# Output of a DFT surrogate for materials that may not exist (not first-principles results)

ML-r2SCAN run on cubic Pd2Bi2O7 (Fd-3m, no. 227) finished: transverse sound speed = 3.0 km/s